Surrogate-model predictions

formula; symmetry; system; method; result
4H-SiC; P6_3mc; Sc substitutional on Si next to a Sc substitutional on C; ML-predicted HSE06; binding energy of the complex (Sc_C^- + Sc_Si^- → (Sc_C–Sc_Si)^2-, positive = bound) -0.32 eV
monoclinic HfO2; P2_1/c; Hf vacancy defect next to a Br substitutional on O; ML-predicted HSE06; binding energy of the complex (neutral pair from neutral constituents, positive = bound) 6.84 eV